Learned estimates of DFT results (not simulated directly).

[ML-r2SCAN] mercury(I) molybdate (space group P2/c): electron effective mass = 0.76 electron masses
[ML-r2SCAN] Li₂Ga₂W₃TeO₁₆ (space group P2): electron effective mass = 2.11 electron masses
[ML-r2SCAN+U] Ba₄Zn₃Co₄F₂₇ (space group R-3): electron effective mass = 41 electron masses
[ML-r2SCAN] ScGeNbO₆ (space group P4₂nm): electron effective mass = 1.28 electron masses
[ML-r2SCAN+rVV10] Rb₄Na₄Zr₂HgI₄Cl₁₄ (space group P222): electron effective mass = 3.9 electron masses
[ML-r2SCAN] K₄LiIO₆ (space group C2/m): electron effective mass = 0.61 electron masses
[ML-r2SCAN+rVV10] La₆Hf₃ZnAgBr₂₁ (space group P3m1): electron effective mass = 4.9 electron masses
[ML-r2SCAN+rVV10] C₁₂H₆N₄O₂S₂ (space group P2₁/c): electron effective mass = 4.7 electron masses